Neural-network predictions (not first-principles results).

According to ML-r²SCAN, monoclinic RbNd2NbO6 (space group No. 12) (calculated at 300 K) has an isotopically pure lattice thermal conductivity of 4.2 W/(m K).
At the ML-r²SCAN level, Ca5GeP2 (space group Cmce) (temperature: 300) shows a mean lattice thermal conductivity with one isotope of each element at 300 K by the Boltzmann equation in r2SCAN of 1.84 W/(m K).
At the ML-r²SCAN level, trigonal Ag2ZnGeSe4 (space group No. 143) shows a mean lattice thermal conductivity with one isotope of each element at 300 K by the Boltzmann equation in r2SCAN of 0.51 W/(m K).
According to ML-r²SCAN, Tb2CuB8O16 (space group P21/c) (at 300 K) has an isotopically pure lattice thermal conductivity of 4.1 W/(m K).
According to ML-r2SCAN+rVV10, La2OS2 (space group I212121) has a mean lattice thermal conductivity with one isotope of each element at 300 K by the Boltzmann equation in r2SCAN of 3.3 W/(m K).
At the ML-r2SCAN+rVV10 level, orthorhombic Ba2GaFeSe5 (space group No. 62) (calculated at 300 K) shows an isotopically pure lattice thermal conductivity of 1.23 W/(m K).
According to ML-r2SCAN+D4, rhombohedral Y2GeF2 (space group No. 166) (temperature: 300) has a mean lattice thermal conductivity with one isotope of each element at 300 K by the Boltzmann equation in r2SCAN of 4.3 W/(m K).
At the ML-r²SCAN level, rhombohedral CaTi(GaO3)2 (space group No. 148) (calculated at 300 K) shows an isotopically pure lattice thermal conductivity of 6.4 W/(m K).
According to ML-r²SCAN, monoclinic Rb2Cr2Te3Se (space group No. 3) (temperature: 300) has a mean lattice thermal conductivity with one isotope of each element at 300 K by the Boltzmann equation in r2SCAN of 1.08 W/(m K).
At the ML-r²SCAN level, orthorhombic Al4S3 (space group No. 36) (temperature: 300) shows a mean lattice thermal conductivity with one isotope of each element at 300 K by the Boltzmann equation in r2SCAN of 4.9 W/(m K).
At the ML-r²SCAN level, tetragonal AgCuPO4 (space group No. 82) (calculated at 300 K) shows an isotopically pure lattice thermal conductivity of 2.06 W/(m K).
At the ML-r²SCAN level, monoclinic Ba2PaCuTeAsSe6 (space group No. 3) (temperature: 300) shows a mean lattice thermal conductivity with one isotope of each element at 300 K by the Boltzmann equation in r2SCAN of 0.53 W/(m K).